Learned estimates of DFT results for known or invented materials (not calculations).

At the ML model of a dielectric-dependent hybrid + spin-orbit coupling level, the junction between Ba<sub>x</sub>Ca<sub>1−x</sub>HfO<sub>3</sub> (x = 0.5) and Ca<sub>x</sub>Pb<sub>1−x</sub>SnO<sub>3</sub> (x = 0.5), pseudomorphic on PbTiO<sub>3</sub>(001) (remark: this method failed a lab check) shows a hole barrier from Ba<sub>0.5</sub>Ca<sub>0.5</sub>HfO<sub>3</sub> into Ca<sub>0.5</sub>Pb<sub>0.5</sub>SnO<sub>3</sub> of -1.16 eV.
At the ML-r²SCAN+U, with PBEsol+U's ε∞ level, Li<sub>5</sub>Co<sub>3</sub>O<sub>8</sub> (lithium cobalt oxide) (P1) shows a static dielectric constant ε<sub>0</sub> of 16.3.
At the ML-r²SCAN level, NiAlIO<sub>6</sub> (P-31c) shows a valence-band hole effective mass of 7.1 mₑ.
According to ML-r²SCAN+rVV10 with HSE06 band edges, the IrTe<sub>2</sub>–single-layer ZrNCl interface (remark: this method failed a lab check) has an n-SBH of 0.45 eV.